Estimated by a model fitted to DFT

1. zinc blende AsGa in F-43m, sulfur-nitrogen pair (S_{As}–N_{i}): ML-HSE06 hybrid DFT (remark: shallow levels aren't counted) transition level below conduction band (+1/0) 1.29 eV
2. wurtzite AlN in P63mc, iron-scandium pair (Fe_{Al}–Sc_{Al}): ML-estimated HSE06 hybrid DFT (remark: shallow levels aren't counted) transition level below conduction band (+1/0) 5.11 eV
3. hexagonal La2O3, beryllium-strontium pair (Be_{La}–Sr_{La}): estimated HSE06 hybrid DFT (remark: shallow levels aren't counted) transition level below conduction band (-3/-4) 0.13 eV
4. ordered Hf0.5Zr0.5O2 in Pc, silver-silicon pair (Ag_{Zr}–Si_{Hf}), ordered alloy: surrogate HSE06 hybrid DFT (remark: shallow levels aren't counted) transition level below conduction band (-2/-3) 3.68 eV